| compound | space group | case | theory | remark | result |
|---|---|---|---|---|---|
| cubic LiPd2Ga | Fm-3m | (210) facet | ML-DFT-r2SCAN | - | work function 3.9 eV |
| tetragonal Zr2Pt2GaBi | I-42d | Bi-site N (NBi), at the chemical potential limit most favorable to the defect | ML-r2SCAN with HSE06 band edges | further charges may be stable | formation energy with Fermi level in mid gap 5.6 eV |
| interface between InBi and AlN(0001) | - | - | ML-DFT-r2SCAN | - | interface energy 1.9 J/m² |
| NbPd gate electrode on a-ZrO2 | - | - | ML-DFT-r2SCAN | a learned potential made the glass; this method failed a lab check | effective work function 4.1 eV |
| Ba6Mn5O16 | Cmce | - | ML-r2SCAN+rVV10 | - | hole mass 11 m_e |
| orthorhombic Sc3Ag2Sn | Cmmm | - | ML-DFT-r2SCAN | - | phonon-limited resistivity at 300 K 45 μΩ cm |
| Al(IO3)3 | R-3 | - | ML-DFT-HSE06 | - | predicted band gap 5.0 eV |
| Ca2Y5Fe9Co6 | P6/mmm | - | ML-DFT-r2SCAN | - | shear modulus 43 GPa |
| a-(TiO2)0.694(Bi2O3)0.156(ZrO2)0.15 | - | - | ML-r2SCAN with HSE06's shift | a learned potential made the glass; this method failed a lab check | predicted Tauc gap 3.8 eV |
| hexagonal Hf3AsC2 | P6_3/mmc | - | ML-DFT-r2SCAN | - | formation energy -1.1 eV per atom |
| a-In0.8Ti0.2O1.6 on top of GaN | - | - | ML-r2SCAN with hybrid band edges | a learned potential made the glass; this method failed a lab check | electron barrier -1.0 eV |
| NbPd3(001) on BaSnO3(100), lattice match 3 | - | - | ML-r2SCAN+rVV10 with HSE06 band edges | this method failed a lab check | electron barrier -0.6 eV |
| trigonal In3SiSnSb3 | P3 | - | ML-PBEsol+SOC | - | phonon-limited resistivity at 300 K 46 μΩ cm |
| a-BYO3 on top of InAs | - | - | ML-r2SCAN with hybrid band edges | a learned potential made the glass; this method failed a lab check | electron barrier 4.1 eV |
| hexagonal MgAgBi | P6_3mc | - | ML-DFT-HSE06 | - | predicted band gap 0.0 eV |
| SiGe (71.875% Ge)–Al0.125Ga0.875As0.75Sb0.25 heterointerface, (001) orientation, at the in-plane lattice constant of GaAs | - | - | ML-HSE06+SOC | this method failed a lab check | hole barrier from the first layer into the second 0.1 eV |
| two-layer NbTe2Br2 | - | - | ML-r2SCAN+rVV10 | this method failed a lab check | work of separation 0.24 J/m² |
| amorphous Zr68Sr15Al13La4 oxynitride with 85% N | - | - | ML-DFT-r2SCAN | a learned potential made the glass | static dielectric constant 24 |
| Pt(001) bonded to Sr2TiO4(001) | - | - | ML-r2SCAN+rVV10 with HSE06 band edges | - | electron barrier 1.0 eV |
| interface between VSb2 and AlGaAs2(001) | - | - | ML-DFT-r2SCAN | - | interface energy 0.9 J/m² |
| hexagonal CaNb6Sn6 | P6/mmm | - | ML-DFT-r2SCAN | - | bulk modulus 118 GPa |
| triclinic Ra2VCu7Te3S5 | P-1 | S-site Ba (Ba_S) | ML-r2SCAN+rVV10 with HSE06 band edges | further charges may be stable | transition level above valence band (0/-1) 0.7 eV |
| amorphous Si68P20Zn7La5 oxide | - | - | ML-r2SCAN+rVV10 | a learned potential made the glass | formation energy -2.8 eV/atom |
| orthorhombic Rh2PtZn8 | Immm | - | ML-DFT-r2SCAN | - | predicted band gap 0.0 eV |
| LaBi3Te6 | P21/m | N on Te's site, in the growth that favours it most | ML-r2SCAN+rVV10 with HSE06 band edges | further charges may be stable | formation energy with Fermi level in mid gap 2.5 eV |
| monoclinic La4N2S3 | C2/c | (101) facet, from the bulk band edges | ML-r2SCAN+rVV10 | - | ionization energy 4.5 eV |
| a-(ZrO2)0.555(Ta2O5)0.156(SnO2)0.208(TeO2)0.081 | - | - | ML-r2SCAN+rVV10 | a learned potential made the glass | Young's modulus 112 GPa |
| monoclinic La12Ta7B2Pt4C8 | P2_1/c | - | ML-DFT-PBEsol | - | bulk modulus 102 GPa |
| WN(10-10) on AgInSe2(101) | - | - | ML-r2SCAN+rVV10 with HSE06 band edges | this method failed a lab check | electron barrier 0.1 eV |
| In0.125Al0.8125Ga0.0625As–MgSeTe (6.25% Te) heterointerface, (001) orientation, at the in-plane lattice constant of In0.125Al0.875As | - | - | ML-HSE06+SOC | this method failed a lab check | electron barrier from the first layer into the second 0.0 eV |
| Nb3Ge(110) on a SrCO3(101) substrate | - | - | ML-r2SCAN+rVV10 | this method failed a lab check | work of separation 1.0 J/m² |
| orthorhombic Sr2La2ScCu2N5 | Pnma | - | ML-DFT-r2SCAN | - | formation energy -1.1 eV per atom |